Values estimated by a neural network for possibly hypothetical materials (not simulated directly)

ML-DFT-r2SCAN gives the (10-10) surface of KAl2In3 (P6/mmm) a surface energy of 0.43 J/m².
an ML model of the study of adsorption in HSE06+D4 (starting from r2SCAN's structures) gives B1 Hf3 N2(10$\bar{1}$0) surface (P6$_3$/mmc, #194) an adsorption energy of S by HSE06+D4 of -3.20 eV.
ML-DFT-r2SCAN predicts that Ba3 Cu2 F12 (Pnnm, #58) (remark: without LO-TO splitting) has a highest zone-center phonon of 586 cm⁻¹.
ML-r2SCAN+rVV10 gives amorphous Ti67Sr13Nb10Co10 oxide (remark: a learned potential made the glass) a density of 4.24 g/cm³.
ML-DFT-r2SCAN gives Hf1 O4 Zn2(100) surface (Pbca, #61) an ionization energy of 6.26 eV.
ML-r2SCAN on a learned potential's paths gives Ba migration by the vacancy mechanism in Ba2IrRhZn6 (Fm-3m) (path: the easiest) a migration barrier of 1.10 eV.
ML-r2SCAN+rVV10 with HSE06 band edges gives Ir(111) on AlN(11−20) (wurtzite structure) an electron barrier of 3.34 eV.
ML-r2SCAN+rVV10 gives the IrO$_2$(110)–monolayer BiOBr interface a unrelaxed work of separation of 0.74 J/m².